Rough figures, taken from calculations and perturbed at random.

The approximate r2SCAN+rVV10 with HSE06 band edges number for the VBO (film − the substrate) of Cmc21 Si2N2O(100) on F-43m ZnTe(110) is about -1.4 eV.
Modelling F-43m InSb(100) on Fm-3m SrS(100) with approximate r2SCAN+rVV10 with HSE06 band edges, one finds that the VBO (film − the substrate) is about 1.72 eV.
The approximate r2SCAN+rVV10 with HSE06 band edges VBO (film − the substrate) for R-3m Sr3V2O8(0001) on Pn-3m SiC2N4(111) is -1.95 eV.
Within approximate r2SCAN+rVV10 with HSE06 band edges, the VBO (film − the substrate) for BaCu2O2(100) [I41/amd] with a BaZnO2(0001) [P3121] overlayer comes to about -0.70 eV.
Using approximate r2SCAN+rVV10 with HSE06 band edges, we find that the VBO (film − the substrate) for P4/nmm LaOF(100) on P21/c LaTaO4(100) is 0.2 eV.
Result for RuAs2(010) [Pnnm] with a SrGa4O7(100) [C2/c] overlayer, approximate r2SCAN+rVV10 with HSE06 band edges level, VBO (film − the substrate): -2.39 eV.
[approximate r2SCAN+rVV10 with HSE06 band edges] The VBO (film − the substrate) for Nb2Se9(010) [P-1] with a MoS2(0001) [P63/mmc] overlayer is 0.9 eV.
For the VBO (film − the substrate) of Bi2Se3(0001) [R-3m] with a Bi2Te2S(0001) [R-3m] overlayer, approximate r2SCAN+rVV10 with HSE06 band edges yields about 1.12 eV.
If you need the VBO (film − the substrate) for Pa-3 SrN2O6(100) on Pnma CaH2(100), approximate r2SCAN+rVV10 with HSE06 band edges gives about -3.7 eV.
Question: For ScPdSb(110) [F-43m] with a NaMgAs(001) [P4/nmm] overlayer, what is the VBO (film − the substrate) in approximate r2SCAN+rVV10 with HSE06 band edges? Answer: -1.4 eV.
Q: What is the approximate r2SCAN+rVV10 with HSE06 band edges VBO (film − the substrate) for R3m InGaZnO4(11-20) on P42/ncm AuI(001)? A: -1.56 eV.
Approximate r2SCAN+rVV10 with HSE06 band edges puts the VBO (film − the substrate) for Fm-3m CdO(100) on P41212 SiO2(100) at 2.07 eV.
System: AlN(10-10) [P63mc] with a BeO(10-10) [P63mc] overlayer; functional: approximate r2SCAN+rVV10 with HSE06 band edges; VBO (film − the substrate): -1.34 eV.
As for SnSe(010) [Cmcm] with a SrN6(001) [Fddd] overlayer, the VBO (film − the substrate) with approximate r2SCAN+rVV10 with HSE06 band edges comes out at -4.10 eV.
